Calculated results with some random noise added

4H-SiC in P63mc, Si on the C sublattice next to Si at a site normally held by C by approximate HSE06 → energy of the +1/0 transition above the valence band top 1.17 eV